Approximate values from a learned model for real and hypothetical materials.

Calculations on Ag₂MoO₄ (110)/Ge (110) with ML-r2SCAN+rVV10 (remark: this method failed a lab check) yield a work of separation of 1.44 J m⁻².
With ML-r2SCAN+rVV10, we obtain for WB (112)/VN (100) (remark: this method failed a lab check) a work of separation of 2.53 J m⁻².
Calculations on R-3c NaNO3(10-11) on P2/c InNbO4(110) with ML-r2SCAN+rVV10 (remark: this method failed a lab check) yield a work of separation of 0.63 J m⁻².
With ML-r2SCAN+rVV10, we obtain for Fd-3m La2Hf2O7(110) on Ia-3 Y2O3(110) (remark: this method failed a lab check) a work of separation of 1.74 J m⁻².